## La7YMg3ZnCu8 (I-4m2), (110) surface
ML-r²SCAN results
surface energy: 0.96 J/m²

## intermetallic YScMg14(111) (Amm2)
ML-r²SCAN results
surface energy: 0.80 J/m²

## Be2AsPN2O4(010) (Cc)
ML-r²SCAN results
surface energy: 1.24 J/m²

## lead platinum selenide (PbPtSe3) (Pnma), (101) surface plane
ML-r2SCAN+rVV10 results
surface energy: 0.42 J/m²

## intermetallic NbFe6Ga(221) (Pm-3)
ML-r²SCAN results
surface energy: 2.25 J/m²

## La4MnOS6 (P63mc), (11-20) surface
ML-r²SCAN results
surface energy: 0.69 J/m²

## zirconium osmium platinum antimonide (Zr2OsPtSb2) (P-4m2), (001) surface plane
ML-r²SCAN results
surface energy: 1.83 J/m²

## copper gallium selenide (Cu3GaSe4) (I-42m), (213) surface plane
ML-r2SCAN+rVV10 results
surface energy: 0.68 J/m²

## cesium neodymium copper telluride (CsNdCuTe3) (Cmcm), (100) surface plane
ML-r²SCAN results
surface energy: 0.27 J/m²

## intermetallic YPd2Zn4(100) (P42/mnm)
ML-r²SCAN results
surface energy: 1.30 J/m²

## cadmium tin phosphide (CdSnP2) (I-42d), (100) surface plane
ML-r2SCAN+rVV10 results
surface energy: 0.87 J/m²

## KAl2GeAs(11-20) (P3m1)
ML-r2SCAN+rVV10 results
surface energy: 0.70 J/m²

## lanthanum manganese germanide (LaMn2Ge2) (I4/mmm), (110) surface plane
ML-GGA-PBEsol results
surface energy: 1.44 J/m²

## cobalt scandium oxide (CoScO3) (P63cm), (11-20) surface plane
ML-r2SCAN+U results
surface energy: 1.29 J/m²

## La4Sn2N (I4/mmm), (103) surface
ML-r²SCAN results
surface energy: 0.83 J/m²

## ruthenium nickel magnesium antimonide (RuNi2MgSb2) (I-42d), (103) surface plane
ML-r²SCAN results
surface energy: 1.31 J/m²